Surrogate-model predictions

| Crystal | Theory | Remark | Work of separation (WoS) [J/m^2] |
|---|---|---|---|
| CoSi<sub>2</sub>(111) with a NbPd<sub>3</sub>(001) overlayer | estimated r2SCAN+rVV10 | - | 3.84 |
| TaB<sub>2</sub>(0001) with a LaPd<sub>3</sub>(111) overlayer | estimated r2SCAN+rVV10 | - | 3.71 |
| SrHBr(001) with a MgSb<sub>2</sub>O<sub>6</sub>(100) overlayer | estimated r2SCAN+rVV10 | - | 0.34 |
| Pnma NiGe(101) on Pnma Cr3C(011) | estimated r2SCAN+rVV10 | - | 3.88 |
| F-43m LuNiSb(100) on P4/nmm BaHCl(001) | estimated r2SCAN+rVV10 | - | 0.96 |
| cubic ZnS(110) with a PbTe(100) overlayer | estimated r2SCAN+rVV10 | - | 0.31 |
| BaCu<sub>2</sub>S<sub>2</sub>(001) with a TaMoN(001) overlayer | estimated r2SCAN+rVV10 | this method failed a lab check: work of separation | 1.5 |
| BeO(11-20) with a TiTc(110) overlayer | estimated r2SCAN+rVV10 | this method failed a lab check: work of separation | 1.22 |